Task: estimate the ML-HSE06 hybrid DFT result for rubidium tin bromide (RbSnBr3) [Pnma, no. 62].
Answer: high-frequency dielectric constant ε_∞ 4.15

Task: estimate the ML-r²SCAN+U and HSE06 result for CaSrF4 [P21/c, no. 14].
Answer: high-frequency dielectric constant ε_∞ 2.10

Task: estimate the ML-r²SCAN+U and HSE06 result for RuNi2Na3O6 [C2/m, no. 12].
Answer: high-frequency dielectric constant ε_∞ 4.72

Q: What does ML-r2SCAN meta-GGA give for AlZnSbS [Pmn21, no. 31]?
A: The optical dielectric constant calculated with r2SCAN is 7.87.

Q: What does ML-r2SCAN meta-GGA give for Cd2LaKTe4 [P-3m1, no. 164]?
A: The optical dielectric constant calculated with r2SCAN is 6.49.

Task: estimate the ML-HSE06 hybrid DFT result for Ca3C3Se [P-6m2, no. 187].
Answer: high-frequency dielectric constant ε_∞ 5.18

Task: estimate the ML-r2SCAN meta-GGA result for TaAs3O7 [P-1, no. 2].
Answer: optical dielectric constant calculated with r2SCAN 4.08

Task: estimate the ML-HSE06 hybrid DFT result for CoAlNa2O4 [Pbca, no. 61].
Answer: high-frequency dielectric constant ε_∞ 3.21

Q: What does ML-PBE0 give for pyrochlore Pt2Y2O7?
A: The high-frequency dielectric constant ε_∞ is 5.57.

Task: estimate the ML-r2SCAN meta-GGA result for Sc7YN8 [P3m1, no. 156].
Answer: optical dielectric constant calculated with r2SCAN 9.4

Q: What does ML-HSE06 hybrid DFT give for La2RbKS4 [P-1, no. 2]?
A: The high-frequency dielectric constant ε_∞ is 4.28.

Task: estimate the ML-HSE06 hybrid DFT result for VMoTeSe3 [P3m1].
Answer: high-frequency dielectric constant ε_∞ 15.3